Estimated by a model fitted to DFT

YSe(100) [Fm-3m]/Cu2ZnGeSe4(001) [I-42m] interface
functional: estimated r2SCAN+rVV10
remark: this method failed a lab check: work of separation
separation work: 1.02 J/m^2

Ca(110) [Fm-3m]/CuRhO2(10-14) [R-3m] interface
functional: estimated r2SCAN+rVV10
remark: this method failed a lab check: work of separation
separation work: 4.75 J/m^2

CoGe2(110) [Cmce]/SrP(10-10) [P-62m] interface
functional: estimated r2SCAN+rVV10
remark: this method failed a lab check: work of separation
separation work: 1.74 J/m^2

NaCl(110) [Fm-3m]/ZnGeAs2(110) [I-42d] interface
functional: estimated r2SCAN+rVV10
separation work: 0.55 J/m^2

4H SiC(0001)A/Cu2O(111) [Pn-3m] interface
functional: estimated r2SCAN+rVV10
separation work: 2.83 J/m^2

PrPt2(100) [Fd-3m]/SrSnO3(010) [Pnma] interface
functional: estimated r2SCAN+rVV10
remark: this method failed a lab check: work of separation
separation work: 3.44 J/m^2

Ti3InN(100) [Pm-3m]/PtS2(0001) [P-3m1] interface
functional: estimated r2SCAN+rVV10
remark: this method failed a lab check: work of separation
separation work: 2.33 J/m^2

LaPb3(100) [Pm-3m]/Ca3VN3(100) [Cmcm] interface
functional: estimated r2SCAN+rVV10
remark: this method failed a lab check: work of separation
separation work: 0.83 J/m^2